Compound & Method & Remark & Result \\
\hline
cubic CeO$_{2}$ (110)/monoclinic AlGa$_{3}$N$_{4}$ (010) [wurtzite (11-20)] & ML-r2SCAN+rVV10 with HSE06 band edges & - & valence offset (film less substrate) -1.50 eV \\
a-TaMgGaSiO$_{x}$ (Ta:Mg:Ga:Si = 66:15:14:5) & ML-r2SCAN & a learned potential made the glass & static dielectric constant 15.1 \\